These calculated values have been blurred a little, so none is exact

Hf0.5Zr0.5O2 in hafnia's polar orthorhombic form, with Hf and Zr in alternate (001) planes, complex of carbon in place of one oxygen atom and lanthanum replacing a hafnium atom | approximate HSE06 | binding energy for all-neutral constituents 3.15 eV
alpha-Al2O3, complex of C at a site normally held by O and the C-on-O substitution at nearest-neighbour separation | approximate HSE06 (remark: C_O–C_O(-4) may not be converged; a level of C_O–C_O may be missing) | binding energy (positive if they attract) (Fermi level at the conduction band's bottom) 0.12 eV
4H-SiC, Ga on Si's site next to interstitial H | approximate HSE06 | binding energy with pair and constituents neutral 3.53 eV
wurtzite GaN, substitutional B on the Ga sublattice next to Si on the Ga site | approximate HSE06 | binding energy (positive if they attract) (B_Ga(0) + Si_Ga(+1) → B_Ga–Si_Ga(+1)) 0.05 eV
zinc-blende GaAs [F-43m], vacancy on the gallium site | approximate HSE06 (remark: v_Ga can rearrange into a lower defect) | thermodynamic charge transition level (-2/-3) from the valence band 0.42 eV
tetragonal SrTiO3, nearest-neighbour pair of Sc at a site normally held by Ti and the H interstitial | approximate HSE06 (remark: sensitive to the host's soft mode; the perfect host can distort, which the reference lacks) | binding energy associated with Sc_Ti(-1) + H_i(+1) → Sc_Ti–H_i(0) 0.15 eV
BN [F-43m], vacancy left by a missing B atom directly beside C on the N sublattice | approximate HSE06 (remark: C_N–v_B can rearrange into a lower defect) | ε(-1/-2) − E_V 2.23 eV
diamond, B on the C sublattice in the first coordination shell of B substituting for C | approximate HSE06 | binding energy (Fermi level at mid-gap) -2.29 eV
diamond cubic Si [Fd-3m], nearest-neighbour configuration of an extra Fe atom between lattice sites and a single C atom replacing Si | approximate HSE06 | Fermi-level-dependent binding energy at the conduction band's bottom -0.53 eV
anatase TiO2 [I41/amd], nearest-neighbor pair of an Y_Ti substitution and an aluminum atom occupying a titanium site | approximate HSE06 (remark: the host may rearrange around Al_Ti–Y_Ti(+1); a lower state of Al_Ti–Y_Ti(+1) may be missing; the host may rearrange around Y_Ti(+1)) | pair binding energy (Al_Ti(0) + Y_Ti(+1) → Al_Ti–Y_Ti(+1)) 1.28 eV
α-quartz SiO2 [P3221], N_O-H_i pair | approximate HSE06 | complex binding energy for total charge 0 3.5 eV
m-ZrO2, La at a site normally held by Zr with an interstitial H atom as its nearest neighbour | approximate HSE06 | 0/-2 charge-state transition energy above the VBM 4.44 eV
bixbyite In2O3, C on O's site next to Ti on In's site | approximate HSE06 | energy of the +2/+1 transition above the valence band top 2.39 eV
wurtzite AlN, Mg on Al's site next to interstitial H | approximate HSE06 | fixed-charge binding energy for Mg_Al(0) + H_i(+1) → Mg_Al–H_i(+1) 1.02 eV
wurtzite ZnO, O vacancy beside substitutional N on the O sublattice | approximate HSE06 | neutral binding energy 1.19 eV
polar orthorhombic HfO2 [Pca21], complex of La substituting for Hf and the N_O substitutional defect at nearest-neighbour separation | approximate HSE06 | binding energy (positive if they attract) (La_Hf(-1) + N_O(-1) → La_Hf–N_O(-2)) -0.34 eV
β-Ga2O3, interstitially diffusing N [+3] | approximate r2SCAN | rate-limiting migration barrier (along [0 1 0]) 1.16 eV
quartz-type GeO2, complex of nitrogen on the oxygen site and yttrium on the germanium site | approximate HSE06 (remark: N_O–Y_Ge can rearrange into a lower defect) | transition level above valence band (-1/-2) 3.68 eV
β-Si3N4, 1NN complex of Ti substituting for Si with an empty N lattice site | approximate HSE06 | +1/0 charge-state transition energy above the VBM 1.56 eV
zinc-blende ZnSe, nearest-neighbor pair of a vacant selenium site and indium in place of one zinc atom | approximate HSE06 | binding energy (positive if they attract) (In_Zn(+1) + v_Se(+2) → In_Zn–v_Se(+3)) -1.21 eV
hafnon, HfSiO4, nearest-neighbor pair of a V_Hf vacancy and P replacing a Si atom | approximate HSE06 (remark: P_Si–v_Hf(-5) may not be converged; P_Si–v_Hf can rearrange into a lower defect; v_Hf(-4) may not be converged) | binding energy of the -5 complex -0.31 eV
2H-MoS2 [P63/mmc], W substituting for Mo paired with an extra, interstitial H atom | approximate HSE06 | +1/0 ionization level above the VBM 0.91 eV
zinc-blende CdTe [F-43m], substitutional As on the Te sublattice paired with the Cd vacancy | approximate HSE06 (remark: the host may rearrange around As_Te–v_Cd(-1); As_Te–v_Cd can rearrange into a lower defect) | -1/-2 transition level relative to the CBM (downward) 0.67 eV
sinoite (Si2N2O), boron substituting for silicon next to an oxygen atom occupying a nitrogen site | approximate HSE06 | energy lowering upon pairing, B_Si(0) + O_N(+1) → B_Si–O_N(+1) 0.98 eV